- ZrO1.98S0.02: ML-estimated longitudinal wave velocity ~ 7.3 km·s⁻¹
- Cr2CO: ML-estimated longitudinal wave velocity ~ 7.4 km·s⁻¹